Properties predicted by machine learning.

When an ErSb contact to AlGaN2 (10-10) is calculated with ML-r2SCAN with HSE06 band edges (remark: this method failed a lab check; 4f levels left out), the Schottky barrier height for electrons is 1.72 eV.